These calculated values have been blurred a little, so none is exact

4H-SiC in P63mc, pair made of Si-site vanadium and Si-site P by approximate hybrid DFT (HSE06) → transition level ε(2+/1+) measured from the VBM 1.13 eV
monoclinic HfO2 in P21/c, Sn_Hf-C_O associate by approximate hybrid DFT (HSE06) (remark: the host may rearrange around C_O–Sn_Hf(+6); C_O–Sn_Hf(+6) may not be converged) → transition level ε(6+/4+) measured from the VBM 1.21 eV
alpha-Al2O3 in R-3c, V_O-N_O associate by approximate hybrid DFT (HSE06) (remark: at or just beyond a band edge in HSE06) → transition level ε(1-/3-) measured from the VBM 8.48 eV
ordered Hf0.5Zr0.5O2 in Pc, Y_Hf-N_O associate, an ordered alloy by approximate hybrid DFT (HSE06) → transition level ε(0/2-) measured from the VBM 2.13 eV
m-ZrO2, Sc_Zr-Nb_Zr associate by approximate hybrid DFT (HSE06) → transition level ε(0/1-) measured from the VBM 4.44 eV
h-BN in P63/mmc, O_N-B_N associate by approximate hybrid DFT (HSE06) → transition level ε(0/1-) measured from the VBM 3.88 eV